Machine-learning estimates, not calculations

BAs (110) with a BaGeO$_{3}$ (001) overlayer; ML-estimated r²SCAN+rVV10; W$_{sep}$: 0.73 J/m²
AgScO$_{2}$ (01$\bar{1}$2) with a MnIr (112) overlayer; ML-estimated r²SCAN+rVV10 (remark: this method failed a lab check: work of separation); W$_{sep}$: 1.84 J/m²
GaGeTe (0001) with a Hf (10$\bar{1}$0) overlayer; ML-estimated r²SCAN+rVV10 (remark: this method failed a lab check: work of separation); W$_{sep}$: 1.57 J/m²
RbHgF$_{3}$ (110) with an OsSi (110) overlayer; ML-estimated r²SCAN+rVV10; W$_{sep}$: 2.25 J/m²